Machine-learning estimates for known or invented materials.

formula & symmetry & case & method & remark & result \\
\hline
Cs2RbBiTe2Se & P-1, no. 2 & - & ML-HSE06+D3 & - & predicted band gap Eg 2.08 eV \\
tetragonal NbPd3(112) on β-Ba2TiO4(10-1) & - & - & ML-r²SCAN+rVV10 & this method failed a lab check & work of separation 1.53 J m⁻² \\
Ir2Si & Pnma, no. 62 & - & ML-DFT-HSE06 & - & predicted band gap Eg 0.00 eV \\
TbNiFe & Imma & - & ML-DFT-r2SCAN & 4f levels left out & predicted band gap Eg 0.00 eV \\
ZnCd2GaAs2P2 & P212121 & P vacancy & ML-DD-RSH-CAM & further charges may be stable & (0/−1) CTL above the VBM 0.63 eV \\
Rb2CdSnTe4 & I-42m & Te on Cd's site & ML-r²SCAN with HSE06 band edges & further charges may be stable & (0/−1) CTL above the VBM 1.31 eV \\
Ba2AuInO4 & P2_1/m, no. 11 & - & ML-DFT-r2SCAN & - & E_form -2.06 eV per atom \\
C4H2CdN2O2 & C2/c, no. 15 & - & ML-r²SCAN+rVV10 & - & predicted band gap Eg 3.02 eV \\